Source of all values: a machine-learned model estimating the named method's output, not calculations or measurements. Some random noise has been added.

Next is one Ca atom in place of a host Si atom as a nearest neighbour of an interstitial Mn atom in SiGe, ordered as zinc blende (the real alloy is random), where ML-predicted HSE06 puts the neutral complex binding energy at 1.9 eV.
Q: What is the ML-predicted r2SCAN relaxed adhesion energy (work per area to split the interface, minimized over which surface keeps the impurity) for LiNbO3(11-20) (lithium niobate structure) covered first with S at 13.5 atoms per nm² and then with Cd(0001) (remark: not checked against measurements)? A: about 0.0 J/m2.
Note on the SnMgV complex in germanium (remark: all defects neutral): cumulative binding energy with ML-predicted HSE06 is 2.5 eV.
Entry for 3C-SiC with Al at an interstitial site sitting right next to a single Sn atom replacing Si: ML-predicted HSE06 defect-pair binding energy (all species neutral, positive for attraction) = 0.8 eV.
ML-predicted HSE06 interstitial trapping energy for an extra Al atom between lattice sites added to a single C3V defect in Ge (Fd-3m) (remark: all defects neutral): about 6.3 eV.
The segregation energy obtained with ML-predicted r2SCAN for the HfB2/Si(001) heterointerface hosting a single Cu interstitial (remark: an idealized interface) is about -1.01 eV.
Based on ML-predicted HSE06, the binding energy (neutral pair relative to its separate neutral parts, positive if bound) for a complex of Fe occupying one Si site and an extra Pd atom between lattice sites at nearest-neighbour separation in silicon is estimated at 1.4 eV.
With the ML-predicted HSE06 functional, the defect binding energy (pair and separate parts all uncharged, positive means bound) for a complex of the C_i defect and the C interstitial at nearest-neighbour separation in MgO (Fm-3m) works out to 3.8 eV.
In the ML-predicted HSE06 description of Te at a site normally held by As as a nearest neighbour of P at a site normally held by Al in zinc-blende AlAs, the neutral binding energy (referenced to the two isolated neutral defects, positive if pairing is favoured) is 0.4 eV.
Based on ML-predicted r2SCAN, the film-substrate work of separation (including relaxation, with the impurity remaining on the surface where it is more stable) for In(101) on fluorite-type BaF2(111) with S impurities at 7.6e14 cm⁻² where the two meet (remark: not checked against measurements) is estimated at about 0.3 J/m2.
The entry for the Ta interstitial at the buried interface of Ta2C-covered Si(001) (remark: an idealized interface) records the ML-predicted r2SCAN interface segregation energy (referenced to the dopant inside the semiconductor, negative if the best interface site attracts it) as -2.2 eV.
The ML-predicted r2SCAN functional places the interface segregation energy for N substituting for Si at the interface of Zn on Si(110) (remark: an idealized interface) at -2.48 eV.
This section concerns Ru-ended RuSi(111) (caesium chloride structure) covered first with B at a coverage of 0.18 ML and then with Au(001) (remark: this method has passed no lab check, and failed one on pairs that react), whose impurity-modified work of separation in ML-predicted r2SCAN+rVV10 is about 2.7 J/m2.
The ML-predicted r2SCAN prediction for the film-substrate work of separation (including relaxation, with the impurity remaining on the surface where it is more stable) of Pd(001) on Li3PO4(010) (lithiophosphate structure) with 1.1e15 atoms/cm² of Mn between them (remark: not checked against measurements) is about 1.1 J/m2.
